Crystal & Symmetry & Method & ε(0) \\
\hline
BeAt2 & P42/nmc & ML-r2SCAN and r2SCAN+rVV10 & 7.0 \\
PbOsO4 & Cc & ML-r2SCANh & 52.7 \\
monoclinic WOI2 & Pm, no. 6 & ML-DFT (r2SCAN) & 13.0 \\
rhombohedral dilead trioxide & R3c, no. 161 & ML-DFT (r2SCAN) & 23.2 \\
orthorhombic Li30V5I2Br3O25 & I222, no. 23 & ML-DFT (r2SCAN) & 7.8 \\
orthorhombic SnAl2O4 & Pbcm, no. 57 & ML-DFT (r2SCAN) & 12.4 \\
orthorhombic SmCrWO6 & Pna21, no. 33 & ML-r2SCAN+U and HSE06 & 18.4 \\
trigonal BaHf(PO4)2 & P-3, no. 147 & ML-DFT (r2SCAN) & 12.0 \\
rhombohedral Na3Y3HfS8 & R-3m, no. 166 & ML-r2SCAN and r2SCAN+rVV10 & 13.6 \\
trigonal Yb4Gd3DyO12 & P3112, no. 151 & ML-r2SCAN and HSE06 & 17.0 \\
monoclinic InAl2N3 & Cm, no. 8 & ML-DFT (r2SCAN) & 9.5 \\
monoclinic Li3NiF6 & P21/c, no. 14 & ML-r2SCAN+U and PBEsol+U & 8.8 \\
Gd2O2Te & I4/mmm & ML-r2SCAN, with HSE06's ε∞ & 23.8 \\
triclinic Re2Ge2O7 & P-1, no. 2 & ML-r2SCAN+U, with HSE06's ε∞ & 11.7 \\
cubic Ni2ZrO4 & Fd-3m, no. 227 & ML-PBEsol+U & 11.7 \\
tetragonal Ag2MgGeS4 & I-4, no. 82 & ML-hybrid DFT (HSE06) & 7.7 \\
rhombohedral CeSbN3 & R3m, no. 160 & ML-r2SCAN and r2SCAN+rVV10 & 38.6 \\
Ni(HAsO3)2·4H2O & C2/c & ML-r2SCAN+U+rVV10 and HSE06 & 5.25 \\
monoclinic ScInF4 & C2/c, no. 15 & ML-DFT (r2SCAN) & 23.0 \\
Sc2TiO5 & Cc & ML-DFT (r2SCAN) & 23.8 \\
trigonal Mg2CrMo3O14 & P-31c, no. 163 & ML-DFT (r2SCAN) & 6.8 \\
LiSbO3 & Pccn & ML-r2SCANh & 12.5 \\
orthorhombic Cu6Sn3Hg3Ge4Te3S13 & Pmn21, no. 31 & ML-r2SCAN and r2SCAN+rVV10 & 16.9 \\
triclinic Cs2Te5 & P-1, no. 2 & ML-r2SCANh & 15.8 \\
Cs3ScS3 & R-3 & ML-r2SCAN and r2SCAN+rVV10 & 7.6 \\
triclinic SrMnS2O7 & P-1, no. 2 & ML-r2SCAN+U and HSE06 & 8.1 \\
monoclinic neptunium(IV) bromide & C2/m, no. 12 & ML-r2SCAN and r2SCAN+rVV10 & 7.5 \\
CdTi2S5 & Cmcm & ML-DFT (r2SCAN) & 39.7 \\
rhombohedral B2SO6 & R32, no. 155 & ML-DFT (r2SCAN) & 4.62 \\
cubic LiCo4AlO8 & F-43m, no. 216 & ML-r2SCAN+U, with HSE06's ε∞ & 8.1 \\
monoclinic Ba3In2P4 & C2/c, no. 15 & ML-DFT (r2SCAN) & 19.7 \\
WP4O13 & P-1 & ML-r2SCAN+rVV10 & 7.5 \\